Machine-learning estimates for real and hypothetical materials:

Compound & Space group & Method & Remark & Result \\
\hline
Hf–Sc–Y–O glass (29.1 at.% Hf, 3.4 at.% Sc, 1.7 at.% Y and 65.8 at.% O) & - & ML-r2SCAN+rVV10 & a learned potential made the glass & formation energy per atom (E$_{form}$) -3.75 eV per atom \\
AgScGeCl6 & P-31c & ML-HSE06 & - & estimated band gap E$_{g}$ 3.73 eV \\
CaFeSn(PO4)3 & R-3 & ML-r2SCAN+U & without LO-TO splitting & highest phonon wavenumber at q = 0 (without LO–TO splitting) 1219 cm⁻¹ \\
NaFeF$_{4}$ & P2$_{1}$/c, no. 14 & ML-r2SCAN+U & - & estimated band gap E$_{g}$ 3.82 eV \\